crystal	theory	remark	mass density [g/cc]
amorphous Hf30Ag70	ML-r2SCAN+rVV10	a learned potential made the glass	11.14